Calculated results with some random noise added

crystal & space group & case & functional & remark & result \\
\hline
zinc-blende InP & - & nitrogen–phosphorus defect pair (N$_\text{P}$–P$_\text{In}$) & approximate HSE06 hybrid DFT & - & binding energy (positive if they attract) (Fermi level at the valence band's top) 0.11 eV \\
ordered Hf$_{0.5}$Zr$_{0.5}$O$_2$ & No. 7 & gallium–gallium defect pair (Ga$_\text{Hf}$–Ga$_\text{Hf}$), an ordered alloy & approximate HSE06 hybrid DFT & the host may rearrange around Ga_Hf–Ga_Hf(+1); a lower state of Ga_Hf–Ga_Hf(+1) may be missing; the host may rearrange around Ga_Hf(+1) & binding energy (positive if they attract) (Ga_Hf(0) + Ga_Hf(+1) → Ga_Hf–Ga_Hf(+1)) 1.92 eV \\
polar orthorhombic HfO$_2$ & No. 29 & silicon–vacancy defect pair (Si$_\text{Hf}$–V$_\text{O}$) & approximate HSE06 hybrid DFT & - & binding energy (positive if they attract) (between neutral defects) 0.36 eV \\
low quartz (SiO$_2$) & - & aluminum–sulfur defect pair (Al$_\text{Si}$–S$_\text{O}$) & approximate HSE06 hybrid DFT & Al_Si–S_O(+3) may not be converged; S_O(+2) may not be converged; the host may rearrange around S_O(+2) & binding energy (positive if they attract) (Fermi level at the valence band's top) 3.74 eV \\
2H-AlN & - & germanium–nitrogen defect pair (Ge$_\text{Al}$–N$_\text{i}$) & approximate HSE06 hybrid DFT & - & binding energy (positive if they attract) (Fermi level at mid-gap) 0.94 eV \\
alpha-Al$_2$O$_3$ & No. 167 & hafnium–nitrogen defect pair (Hf$_\text{Al}$–N$_\text{O}$) & approximate HSE06 hybrid DFT & - & binding energy (positive if they attract) (between neutral defects) 4.77 eV \\
diamond-cubic Ge & Fd-3m & In on Ge's site next to In on Ge's site & approximate HSE06 hybrid DFT & - & binding energy (positive if they attract) (Fermi level at mid-gap) -0.45 eV \\
4H-SiC & - & aluminum-on-silicon substitution next to a vanadium-on-silicon substitution & approximate HSE06 hybrid DFT & - & binding energy (positive if they attract) (Al_Si(-1) + vanadium_Si(0) → Al_Si–vanadium_Si(-1)) -0.3 eV \\
wurtzite GaN & No. 186 & phosphorus–beryllium defect pair (P$_\text{N}$–Be$_\text{i}$) & approximate HSE06 hybrid DFT & the host may rearrange around P_N–Be_i(0) & binding energy (positive if they attract) (Fermi level at the conduction band's bottom) 0.47 eV \\
rock-salt MgO & - & aluminum–boron defect pair (Al$_\text{Mg}$–B$_\text{Mg}$) & approximate HSE06 hybrid DFT & Al_Mg–B_Mg(-3) can rearrange into a lower defect; Al_Mg–B_Mg(-3) has rearranged away from the named sites; the host may rearrange around Al_Mg–B_Mg(-3); some electrons of Al_Mg–B_Mg(-3) may be the host's own; Al_Mg–B_Mg can rearrange into a lower defect; some electrons of B_Mg(-2) may be the host's own & binding energy (positive if they attract) (Fermi level at the conduction band's bottom) 1.81 eV \\